Estimates, from a fitted model

compound | ML-estimated formation enthalpy [eV/atom]
Co2Tb3As5 | -1.0
CdNiGe2O6 | -1.7
tetragonal Ag3Se4Sb (I-42m, no. 121) | -0.15
Fe8SiC2O10 | -1.6
EuY2O4 | -3.8
AgGe2 | 0.10
CsAuCl4 | -1.1
Sm2Sn2S7 | -1.4
SnBMo | -0.23
trigonal Ag7S4 (P3m1, no. 156) | -0.11
CuAl2Sc | -0.48
R-3m Co5.6Mo7.4 | -0.03
POs | -0.40
In0.7Zn0.3Au3 | -0.12
ZrAl0.74Zn2.26 | -0.45
BiAsF8 | -2.3
triclinic WNb2O8 (P1, no. 1) | -2.6
Ca3TeO6 (calcium orthotellurate) | -2.7
K2As | -0.53
SmO2 | -3.3
BaPdF6 (barium hexafluoropalladate) | -2.5
NiO2 (nickel dioxide) | -0.77
Y2Ta | 0.03
Zr2CeO6 | -3.7